Estimated by a model fitted to DFT

{"formula": "La2O2S (0001) [P-3m1] on a SiO2 (001) [I-42d] substrate", "xc": "ML-estimated r²SCAN+rVV10", "interfacial work of separation [J m-2]": 2.33}
{"formula": "TaO2 (110) [P4_2/mnm] on a La2BiO2 (103) [I4/mmm] substrate", "xc": "ML-estimated r²SCAN+rVV10", "interfacial work of separation [J m-2]": 1.41}